# Predictions of a model fitted to DFT for known or invented materials

ML-r²SCAN run on TaWMoAl (Pmmm) finished: plasma frequency = 3.41 eV